Machine-learning estimates for real and hypothetical materials.

formula; symmetry; theory; remark; result
amorphous Zr55Ca26Mo19 oxynitride with 13% N; -; ML-r2SCAN+rVV10; a learned potential made the glass; per-atom formation energy -3.09 eV atom⁻¹
RhPb on ZnSe(001); -; ML-r2SCAN with HSE06 band edges; this method failed a lab check; Ec − EF at the interface 1.27 eV
Sr2ZnSb4; Cmm2, No. 35; ML-r²SCAN; -; bulk modulus B0 37.6 GPa
In0.5Ga0.5P/In0.25Al0.75As on InP(001); -; ML-HSE06 + SOC; this method failed a lab check; CBM of In0.25Al0.75As relative to In0.5Ga0.5P 0.33 eV